Estimates only: a machine-learned model predicted what each named method would give, and no value below is a calculation or measurement. Some random noise has been added.

The surrogate HSE06 number for the binding energy (positive if they attract) (between neutral defects) of the phosphorus-boron pair (P_O–Bᵢ) in wurtzite beryllium monoxide (P6₃mc, #186) is 6.5 eV.
For the ZrSi2/Ge (111) heterointerface hosting the Zr interstitial (remark: an idealized interface), the dopant segregation energy at the surrogate r2SCAN level of theory is -2.49 eV.
At the surrogate r²SCAN+rVV10 level, the work of separation after relaxation for Ag (001) in contact with PtCoO2 (01-12) across an interface containing an amount of Ti equivalent to 1 ML (remark: this method has passed no lab check, and failed one on pairs that react) is about 2.79 J/m^2.
Here the impurity-modified work of separation for Na (110) deposited over a sheet density of 1.2e15 Al atoms per cm² on N-terminated tungsten carbide-type TaN (0001) (remark: this method has passed no lab check, and failed one on pairs that react) is given by surrogate r²SCAN+rVV10 as 1.3 J/m^2.
Surrogate HSE06 predicts the sequential binding energy (energy with which the preformed neutral cluster holds one further neutral interstitial) for the complex formed when an extra Ti atom between lattice sites joins the Te4V complex in diamond cubic Si (Fd-3m) to be -0.09 eV.
The surrogate HSE06 value of the E$_{bind}$ for neutral defects (energy cost of separating the pair) for a nearest-neighbor Ti$_{Ga}$–Re$_{Ga}$ pair in alpha-gallium nitride is 0.51 eV.
The surrogate r2SCAN result for the interface segregation energy (referenced to the dopant inside the semiconductor, negative if the best interface site attracts it) of Sn at a site normally held by Si at the plane of contact between Hf3Ge2 and Si (001) (remark: an idealized interface) is -0.45 eV.
For an overlayer of In (101) on ZnO (11-20) with a sheet density of 3.4e14 Cl atoms per cm² at the buried interface (remark: this method failed a lab check: a work of adhesion's change between two substrates), the interfacial work of separation at the surrogate r²SCAN+rVV10 level of theory is about 1.0 J/m^2.
We consider one Hf atom in an interstitial position at the junction of NbPtSi and Ge (001) (remark: an idealized interface), for which the surrogate r2SCAN dopant segregation energy (positive if the dopant prefers the semiconductor interior to every interface site) is -4.06 eV.
With surrogate HSE06, the binding energy (drop in energy from two distant neutral defects to one neutral pair) for the first-neighbour pair formed by an adsorbed Cl atom and As occupying one Se site in WSe2 monolayer is about 1.9 eV.
The surrogate r2SCAN data give the impurity-modified work of separation for NiSi (011) coated with In (101), with 0.73 ML of Al at the boundary (remark: not checked against measurements) as 1.1 J/m^2.
As for Cl_{i}-Co_{Ge} in diamond-cubic Ge (Fd-3m), the binding energy (positive if they attract) (between neutral defects) with surrogate HSE06 comes out at 1.0 eV.
